Machine-learning estimates for possibly hypothetical materials:

formula  space group  functional  remark  predicted band gap [eV]
orthorhombic Dy4Te3S4  Imm2, orthorhombic  ML-HSE06+D3  4f levels left out  1.63
Cs3K5(SH)4I4  C2/c  ML-HSE06 hybrid DFT  -  4.56